Estimates, from a fitted model

# ML-estimated volume per atom [Å³]; ML-estimated enthalpy of formation [eV/at.]
UH8C4N2S6 | 15.06, -0.25
Y6U2Pb3Au10 | 22.4, -0.71
U3CrO [Cmcm] | 18.38, -0.80
PuP2H4CS7 [Pbca] | 18.60, -0.59
Rb2UIn3Se6 | 31.0, -1.11
Pr2Am2Co2Ge2O13 | 12.09, -2.73
Hf5.99Th0.01Rb5Sn | 36.6, -0.05
Pu2W4Cl2O11 | 14.82, -2.46
Ac2AsH2Br | 22.9, -1.41
Th0.92Zr0.08V2O7 | 15.44, -2.90
strontium thorate (SrThO3) | 16.70, -3.67
ThNiTe3 | 26.7, -0.93
NpTa2O7 | 12.64, -3.24
NpRbSO5 | 17.27, -2.41
ThCr1.8Bi0.2O10 | 16.77, -1.98
Si5H8Pu4 | 13.10, -0.49